# ML estimates for known or invented materials (not simulated directly)

Ge/Si0.6875Ge0.1875Sn0.125 on Si0.375Ge0.625(001) by ML-HSE06 + SOC (remark: this method failed a lab check) -> CBO (second layer relative to the first layer) -0.3 eV